compound & symmetry & theory & result \\
\hline
BaSrZr2U2S12 & C2 & ML-HSE06 & optical permittivity ε_opt 6.49 \\
RbGe & I41/acd & ML-r2SCAN & ε_elec from r2SCAN 7.02 \\
RbCrSnO4 & Pm, no. 6 & ML-HSE06 & optical permittivity ε_opt 3.40 \\
LaBiPdS5 & Pca21 & ML-r2SCAN & optical permittivity ε_opt 12.7 \\
CaHg3Se4 & P-43m & ML-HSE06 & optical permittivity ε_opt 7.31 \\
LaAu2O4 & I4_1/a, no. 88 & ML-HSE06 & optical permittivity ε_opt 6.18 \\
Zn2BeO3 & P6_3mc, no. 186 & ML-HSE06, on the structure from r²SCAN & optical permittivity ε_opt 3.50 \\
InHfO2N & Pnma, no. 62 & ML-r2SCAN & ε_elec from r2SCAN 5.77 \\
Sr2Si5N8 & Pmn21 & ML-r2SCAN & optical permittivity ε_opt 4.24 \\
SrCa3Zr4O12 & R3, no. 146 & ML-HSE06 & optical permittivity ε_opt 3.84 \\
MgZn2SnSe4S & P-4, no. 81 & ML-r²SCAN and r²SCAN+rVV10 & optical permittivity ε_opt 6.17 \\
RbSbO2 & Pbcm, no. 57 & ML-HSE06 & optical permittivity ε_opt 3.26 \\
Mg2LaTaO6 & C2, no. 5 & ML-HSE06 & optical permittivity ε_opt 3.80 \\
Cs3KLi2(PO4)2 & P1, no. 1 & ML-HSE06 & optical permittivity ε_opt 2.51 \\
Na2HgSe2 & C2/m, no. 12 & ML-r2SCAN & ε_elec from r2SCAN 4.40 \\
InHoSe3 & Cc, no. 9 & ML-r²SCAN and r²SCAN+rVV10 & optical permittivity ε_opt 6.87 \\
Mg3CaO4 & C2/m, no. 12 & ML-HSE06, on the structure from r²SCAN+U & optical permittivity ε_opt 3.11 \\
Mg5OS4 & R-3m & ML-r2SCAN & ε_elec from r2SCAN 4.66 \\
Sr4Se3S & R-3m & ML-r²SCAN and r²SCAN+rVV10 & optical permittivity ε_opt 4.62 \\
Mg35Mn4GeO40 & C2/m, no. 12 & ML-HSE06, on the structure from r²SCAN+U & optical permittivity ε_opt 3.23 \\
Cs2KVF6 & C2/m, no. 12 & ML-r²SCAN+U and HSE06 & optical permittivity ε_opt 2.19 \\
YCuNi2H6O6F3 & P-1, no. 2 & ML-r²SCAN and HSE06 & optical permittivity ε_opt 2.78 \\
Hg(OH)2 & P2_12_12_1, no. 19 & ML-r2SCAN & optical permittivity ε_opt 3.71 \\
Al5S2Br5O3 & Cm, no. 8 & ML-r2SCAN & ε_elec from r2SCAN 3.37 \\